# Values estimated by a neural network for possibly hypothetical materials (not simulated directly)

| formula | symmetry | system | theory | remark | result |
|---|---|---|---|---|---|
| monoclinic CsB6P5 | #12 | temperature: 300 | ML-r2SCAN | - | isotopically pure average lattice thermal conductivity at 300 K (r2SCAN, BTE) 8 W m-1 K-1 |
| tetragonal RbCuMnSe2 | #119 | - | ML-r2SCAN | without LO-TO splitting | top zone-centre optical mode 230 cm-1 |
| orthorhombic ReUO4 | #60 | - | ML-r²SCAN+U and HSE06 | - | ε_inf 7.8 |
| tetragonal Al5Zn3As3S6 | #142 | - | ML-HSE06 | - | estimated bandgap energy 2.6 eV |